Estimates, from a fitted model

Table. ML-estimated C44 [GPa].
Sm0.06Y0.94: 24.5
K3CoBr5: 5.6
Cd0.25Zn0.75: 29.5
Cs2Se: 4.90
Tm3Sb2As5O18: 32.3
MoNbTi: 47.6
Ti0.02Cr0.98CoNi: 143
SiMo5O2: 104